Machine-learning estimates, not calculations

estimated r²SCAN+rVV10 run on P6/mmm ThNi2(10-11) on Cmcm Hf3AlN(021) finished: ideal work of separation = 3.5 J/m2
estimated r²SCAN+rVV10 run on Li(110) bonded to TiO₂(101) (rutile type) (remark: this method failed a lab check: a work of adhesion's change between two substrates) finished: ideal work of separation = 2.1 J/m2
estimated r²SCAN+rVV10 run on bcc Li(111) on top of tetragonal Mo₃B₂(110) finished: ideal work of separation = 3.1 J/m2
estimated r²SCAN+rVV10 run on α-Ti₂Se(100) on top of cubic Ge(111) (remark: this method failed a lab check: work of separation) finished: ideal work of separation = 2.2 J/m2
estimated r²SCAN+rVV10 run on rock-salt MgO(100) on top of rhombohedral LaAlO₃(112̄0) finished: ideal work of separation = 1 J/m2
estimated r²SCAN+rVV10 run on P-3m1 CaCd2P2(10-11) on R-3m RbHoSe2(10-11) finished: ideal work of separation = 0.6 J/m2
estimated r²SCAN+rVV10 run on R-3m CaGa2As2(10-14) on Fm-3m KBr(110) finished: ideal work of separation = 0.3 J/m2
estimated r²SCAN+rVV10 run on Tl(0001) bonded to Ga₂O₃(0001) (corundum type) (remark: this method failed a lab check: a work of adhesion's change between two substrates) finished: ideal work of separation = 0.8 J/m2
estimated r²SCAN+rVV10 run on orthorhombic BaI₂(100) on top of Ruddlesden-Popper Ba₂ZrS₄(001) finished: ideal work of separation = 0.4 J/m2
estimated r²SCAN+rVV10 run on hexagonal Nb₃Se₄(101̄0) on top of tetragonal AlGaAs₂(112) [zincblende (110)] (remark: this method failed a lab check: work of separation) finished: ideal work of separation = 1 J/m2
estimated r²SCAN+rVV10 run on cubic BP(110) on top of orthorhombic Sr₂Nb₂O₇(010) finished: ideal work of separation = 0.4 J/m2
estimated r²SCAN+rVV10 run on A15 Nb₃Te(111) on top of trigonal SrMg₂N₂(0001) (remark: this method failed a lab check: work of separation) finished: ideal work of separation = 2.5 J/m2
estimated r²SCAN+rVV10 run on cubic GaAs(111)B on top of cubic Na₂S(111) finished: ideal work of separation = 0.8 J/m2
estimated r²SCAN+rVV10 run on Im-3m Fe(110) on Pm-3m BaNbO3(100) finished: ideal work of separation = 2.6 J/m2
estimated r²SCAN+rVV10 run on cubic KZnF₃(100) on top of cubic Si(111) finished: ideal work of separation = 1.1 J/m2
estimated r²SCAN+rVV10 run on Pm-3m LaB6(111) on P-3m1 Er2O2Se(0001) (remark: this method failed a lab check: work of separation) finished: ideal work of separation = 1.2 J/m2
estimated r²SCAN+rVV10 run on P6/mmm TaB2(10-11) on I-42d AgGaS2(101) (remark: this method failed a lab check: work of separation) finished: ideal work of separation = 1.3 J/m2
estimated r²SCAN+rVV10 run on L21 Co₂FeAl(110) on top of tetragonal SnF₄(001) (remark: this method failed a lab check: work of separation) finished: ideal work of separation = 0.7 J/m2
estimated r²SCAN+rVV10 run on hexagonal Zr₅Ge₃(101̄0) on top of orthorhombic SrNbO₃(100) finished: ideal work of separation = 2.6 J/m2
estimated r²SCAN+rVV10 run on Pm-3m ScAl3(100) on Pm-3m TiRu(100) finished: ideal work of separation = 5 J/m2
estimated r²SCAN+rVV10 run on fcc Ag(110) on top of cubic ScPt₃(100) finished: ideal work of separation = 3 J/m2
estimated r²SCAN+rVV10 run on P-3m1 BaMg2P2(0001) on P63/mmc BN(0001) finished: ideal work of separation = 0.3 J/m2
estimated r²SCAN+rVV10 run on hexagonal Hf(101̄1) on top of cubic ZrIr₃(100) finished: ideal work of separation = 6.6 J/m2
estimated r²SCAN+rVV10 run on orthorhombic CaAg(010) on top of hexagonal NbAu₂(101̄1) finished: ideal work of separation = 2.1 J/m2